Learned estimates of DFT results for possibly hypothetical materials

Compound, Method, Remark, Hole barrier from the first layer into the second [eV]
"β-AlGaO₃/β-Al₁.₅Ga₀.₅O₃ heterostructure, strained to β-In₀.₂₅Ga₁.₇₅O₃ (010)", an ML model of a dielectric-dependent hybrid + spin-orbit coupling, this method failed a lab check, 0.14
"β-Ga₂O₃/β-Al₀.₂₅In₀.₅Ga₁.₂₅O₃ heterostructure, strained to β-Al₀.₂₅Ga₁.₇₅O₃ (001)", an ML model of a dielectric-dependent hybrid + spin-orbit coupling, this method failed a lab check, -0.22
Ca0.5Pb0.5Zr0.5Sn0.5O3/KTa0.75Nb0.25O3 on CaTiSe3(001), an ML model of a dielectric-dependent hybrid + spin-orbit coupling, this method failed a lab check, 1.19
"LaAl₀.₅In₀.₅O₃/Ca₀.₅Pb₀.₅Hf₀.₇₅Ti₀.₂₅O₃ heterostructure, strained to BaSnO₃ (001)", an ML model of a dielectric-dependent hybrid + spin-orbit coupling, this method failed a lab check, -0.93
"β-Al₁.₂₅In₀.₅Ga₀.₂₅O₃/β-Al₀.₇₅In₀.₂₅GaO₃ heterostructure, strained to β-Al₀.₅Ga₁.₅O₃ (001)", an ML model of a dielectric-dependent hybrid + spin-orbit coupling, this method failed a lab check, -0.04
"CaTi₀.₇₅Ge₀.₂₅O₃/SrZr₀.₇₅Hf₀.₂₅O₃ heterostructure, strained to SrSn₀.₅Ti₀.₅O₃ (001)", an ML model of a dielectric-dependent hybrid + spin-orbit coupling, this method failed a lab check, 0.50
"PbZrO₃/BaZr₀.₅Sn₀.₅O₃ heterostructure, strained to PbSnO₃ (001)", an ML model of a dielectric-dependent hybrid + spin-orbit coupling, this method failed a lab check, 1.32
"PbHf₀.₇₅Ti₀.₂₅O₃/Sr₀.₅Pb₀.₅TiO₃ heterostructure, strained to SrTiO₃ (001)", an ML model of a dielectric-dependent hybrid + spin-orbit coupling, this method failed a lab check, -0.11
β-Al0.75In0.5Ga0.75O3/β-AlIn0.5Ga0.5O3 on β-In0.25Ga1.75O3(−201), an ML model of a dielectric-dependent hybrid + spin-orbit coupling, this method failed a lab check, 0.07
"PbZrO₃/KTa₀.₅Nb₀.₅O₃ heterostructure, strained to BaSnO₃ (001)", an ML model of a dielectric-dependent hybrid + spin-orbit coupling, this method failed a lab check, 0.59
"CaHfO₃/Y₀.₅Bi₀.₅ScO₃ heterostructure, strained to GdScO₃ (001)", an ML model of a dielectric-dependent hybrid + spin-orbit coupling, this method failed a lab check, -1.38
"β-Al₀.₇₅Ga₁.₂₅O₃/β-Al₁.₅In₀.₅O₃ heterostructure, strained to β-Ga₂O₃ (001)", an ML model of a dielectric-dependent hybrid + spin-orbit coupling, this method failed a lab check, 0.21
"Sr₀.₅Ca₀.₅SnO₃/KNbO₃ heterostructure, strained to CaZr₀.₇₅Ti₀.₂₅O₃ (001)", an ML model of a dielectric-dependent hybrid + spin-orbit coupling, this method failed a lab check, -0.78
"BaTiO₃/BaHf₀.₇₅Sn₀.₂₅O₃ heterostructure, strained to PrScO₃ (001)", an ML model of a dielectric-dependent hybrid + spin-orbit coupling, this method failed a lab check, 0.85
"β-AlIn₀.₅Ga₀.₅O₃/β-Al₀.₇₅Ga₁.₂₅O₃ heterostructure, strained to β-Ga₂O₃ (010)", an ML model of a dielectric-dependent hybrid + spin-orbit coupling, this method failed a lab check, -0.07
"Sr₀.₅Ca₀.₅SnO₃/NaSbO₃ heterostructure, strained to LSAT (001)", an ML model of a dielectric-dependent hybrid + spin-orbit coupling, this method failed a lab check, 0.28